Surrogate-model predictions

Task: estimate the ML-predicted r2SCAN+rVV10 result for the hexagonal Mg(0001)/cubic GaP(110) interface (remark: this method failed a lab check: work of separation).
Answer: work of separation 1.19 J/m²

Task: estimate the ML-predicted r2SCAN+rVV10 result for Pnma NiSi(111) on P-6m2 ZrTe(10-11).
Answer: work of separation 2.92 J/m²

Q: What does ML-predicted r2SCAN+rVV10 give for the orthorhombic K₂S₃(110)/orthorhombic ZnSiN₂(100) interface?
A: The work of separation is 0.69 J/m².

Task: estimate the ML-predicted r2SCAN+rVV10 result for the hexagonal Hf(10-11)/orthorhombic Nb₂B₃(111) interface.
Answer: work of separation 4.23 J/m²

Task: estimate the ML-predicted r2SCAN+rVV10 result for the tetragonal TiAl₃(112)/cubic FeRh(110) interface.
Answer: work of separation 3.86 J/m²

Task: estimate the ML-predicted r2SCAN+rVV10 result for F-43m GaAs(110) on R-3m NaRhO2(0001).
Answer: work of separation 0.58 J/m²

Q: What does ML-predicted r2SCAN+rVV10 give for the α-Ta(110)/cubic BaF₂(111) interface (remark: this method failed a lab check: work of separation)?
A: The work of separation is 0.83 J/m².

Task: estimate the ML-predicted r2SCAN+rVV10 result for the cubic Laves phase MgCu₂(111)/cubic FeNi₃(111) interface.
Answer: work of separation 3.79 J/m²

Task: estimate the ML-predicted r2SCAN+rVV10 result for Fm-3m ZrN(100) on P42/mnm GeO2(100) (remark: this method failed a lab check: work of separation).
Answer: work of separation 1.96 J/m²

Q: What does ML-predicted r2SCAN+rVV10 give for the orthorhombic Ba₂In₂O₅(100)/tetragonal Ba₃In₂O₆(001) interface?
A: The work of separation is 1.28 J/m².

Task: estimate the ML-predicted r2SCAN+rVV10 result for the hexagonal ScB₂(0001)/hexagonal ZnO(10-10) interface (remark: this method failed a lab check: work of separation).
Answer: work of separation 3.55 J/m²

Task: estimate the ML-predicted r2SCAN+rVV10 result for the cubic Si(110)/cubic GaAs(100) interface.
Answer: work of separation 2.21 J/m²

Q: What does ML-predicted r2SCAN+rVV10 give for Re(0001) bonded to In₂O₃(01−12) (corundum structure) (remark: this method failed a lab check: a work of adhesion's change between two substrates)?
A: The work of separation is 2.24 J/m².

Q: What does ML-predicted r2SCAN+rVV10 give for Rh(111) bonded to N-terminated Ti₃AlN(001) (antiperovskite type) (remark: this method has passed no lab check, and failed one on pairs that react)?
A: The work of separation is 4.5 J/m².

Task: estimate the ML-predicted r2SCAN+rVV10 result for Pm-3m YPt3(110) on Pm-3m SrHg(100).
Answer: work of separation 3.39 J/m²

Q: What does ML-predicted r2SCAN+rVV10 give for Pm-3m TmTl(111) on P-3m1 CaMg2N2(0001) (remark: this method failed a lab check: work of separation)?
A: The work of separation is 1.29 J/m².

Task: estimate the ML-predicted r2SCAN+rVV10 result for the orthorhombic Cr₃C₂(100)/tetragonal Cu₂CdSnS₄(001) interface (remark: this method failed a lab check: work of separation).
Answer: work of separation 2.57 J/m²

Task: estimate the ML-predicted r2SCAN+rVV10 result for the β-Mn-type Mo₃Al₂C(110)/hcp Er(0001) interface.
Answer: work of separation 3.63 J/m²

Task: estimate the ML-predicted r2SCAN+rVV10 result for I4/mmm NbPd3(112) on R-3c LaAlO3(0001) (remark: this method failed a lab check: work of separation).
Answer: work of separation 1.59 J/m²

Q: What does ML-predicted r2SCAN+rVV10 give for the tetragonal TiAl₃(001)/tetragonal Sn(101) interface?
A: The work of separation is 2.32 J/m².

Q: What does ML-predicted r2SCAN+rVV10 give for the hexagonal close-packed Lu(0001)/orthorhombic Ir₂Si(010) interface?
A: The work of separation is 4.73 J/m².

Task: estimate the ML-predicted r2SCAN+rVV10 result for Pbam Ru5Si3(110) on I4/m Zr5Te4(100).
Answer: work of separation 2.84 J/m²

Q: What does ML-predicted r2SCAN+rVV10 give for P63/mmc MnAs(10-10) on Im-3m V(100)?
A: The work of separation is 3.19 J/m².

Task: estimate the ML-predicted r2SCAN+rVV10 result for the tetragonal Ta₂Si(101)/hexagonal TaB₂(0001) interface.
Answer: work of separation 4.68 J/m²

Task: estimate the ML-predicted r2SCAN+rVV10 result for I-43d Y2C3(110) on P-3m1 CaMg2N2(10-11) (remark: this method failed a lab check: work of separation).
Answer: work of separation 1.53 J/m²

Task: estimate the ML-predicted r2SCAN+rVV10 result for Pmmn Cu3Ge(001) on Fm-3m TbAs(100).
Answer: work of separation 1.51 J/m²

Task: estimate the ML-predicted r2SCAN+rVV10 result for Re(0001) bonded to ZnTiO₃(10−14) (ilmenite type) (remark: this method failed a lab check: a work of adhesion's change between two substrates).
Answer: work of separation 1.75 J/m²

Q: What does ML-predicted r2SCAN+rVV10 give for the CsCl-type YAg(100)/cubic MgAl₂O₄(100) interface (remark: this method failed a lab check: work of separation)?
A: The work of separation is 2.65 J/m².

Task: estimate the ML-predicted r2SCAN+rVV10 result for the chalcopyrite MgGeP₂(110)/tetragonal Bi₂O₂Se(101) interface.
Answer: work of separation 0.6 J/m²

Task: estimate the ML-predicted r2SCAN+rVV10 result for P63/mmc Nb2GaC(0001) on I4/mcm W2B(001).
Answer: work of separation 5.71 J/m²

Task: estimate the ML-predicted r2SCAN+rVV10 result for Pm-3m TiIr3(100) on Fm-3m HoS(100).
Answer: work of separation 3.02 J/m²

Q: What does ML-predicted r2SCAN+rVV10 give for R-3c LaCuO3(11-20) on Pnma SrRuO3(100)?
A: The work of separation is 3.29 J/m².